# Predictions of a model fitted to DFT for materials that may not exist

Compound; Symmetry; Theory; Mean sound speed [km s⁻¹]
ScSi₄; P-3m1; ML-r2SCAN; 4.88
Ba₁₃Mo₁₄O₄₂; P-1; ML-r2SCAN; 3.92
Co₇As₃; C2/m; ML-r2SCAN; 3.05
ZnVGa; P63/mmc; ML-r2SCAN; 3.70